All values below are estimates from a machine-learned model of what the named method would give, not calculations or measurements. Some random noise has been added.

The surrogate r2SCAN+rVV10 value of the relaxed separation energy per unit area for Sn(100) on rock salt-type KCl(001) with P at 1/3 monolayer coverage between them (remark: this method failed a lab check: a work of adhesion's change between two substrates) is about 0.2 J/m².
In the surrogate HSE06 description of the first-neighbour pair formed by one Re atom in place of a host Si atom and substitutional Cr on the Zr site in zircon, ZrSiO4, the binding energy (neutral pair relative to its separate neutral parts, positive if bound) is 2.4 eV.
Applied to Hf-ended orthorhombic perovskite-type SrHfO3(010) covered first with C at a coverage of 0.39 ML and then with TiAl(101) (remark: not checked against measurements), surrogate r2SCAN gives the relaxed work of separation as 1.1 J/m2.
For a complex of a single Ta atom replacing Ge and substitutional H at nearest-neighbour separation in Ge, surrogate HSE06 gives the neutral-state binding energy as 2.51 eV.
As for MgO(110) (rock salt structure) covered first with an amount of B equivalent to 0.17 ML and then with Cr(110) (remark: not checked against measurements), the relaxed work of separation with surrogate r2SCAN comes out at 2.3 J/m².
With exchange and correlation described by surrogate r2SCAN, the dopant segregation energy (positive if the dopant prefers the semiconductor interior to every interface site) for the CaGe (CrB type)/SiGe(001) heterointerface hosting interstitial H (remark: an idealized interface) is about -1.5 eV.
At the surrogate HSE06 level, the neutral-state binding energy for the nearest-neighbour configuration of the Nb-on-Si substitution and Sb at a site normally held by Si in Si is about 0.95 eV.
Our surrogate r2SCAN estimate of the work of separation (relaxed separated slabs minus the joined interface, per unit area, with the impurity on its preferred side) for a film of Pt(001) on Si2N2O(110) (sinoite structure) with Cl at a coverage of 1/2 ML at the interface (remark: not checked against measurements) is 0.3 J/m2.
Modelling substitutional As at the interface of NbNi3 (relaxed from COD 1522733) on Si(111) (remark: an idealized interface) with surrogate r2SCAN, one finds that the best-site segregation energy is -0.1 eV.
